Estimates, from a fitted model

For each compound: ML-estimated θ_D [kelvins]; ML-estimated polycrystalline shear modulus [GPa]; ML-estimated hardness [GPa]; ML-estimated bulk modulus [GPa]
NbNiTe3 [C2/m] | 180, 21, 2.67, 40
AsBaFNi | 258, 30, 3.34, 64
LaCu0.97Pt0.12Sb1.88 | 236, 31, 2.92, 77
Sb0.3Bi1.7Rh3.5S2 | 209, 37, 3.75, 110
EuPSe | 241, 30, 3.17, 47
PdSnTm | 256, 48, 3.98, 100
CeCr4Si8 | 612, 120, 9.9, 140
Cr1.7Fe0.3GeC | 497, 90, 4.62, 180
AuCo2Ga | 285, 56, 4.09, 180
BaPSi3 | 379, 39, 5.8, 60
MgCdGePd | 240, 32, 3.09, 90
S0.2Se1.8Ta | 203, 29, 3.21, 50
BaInRh | 169, 20, 2.83, 44
RbSe2Zr | 225, 26, 2.25, 50
CaFe4P3 | 459, 76, 8.5, 120
CsNi2S2 | 198, 18, 2.21, 34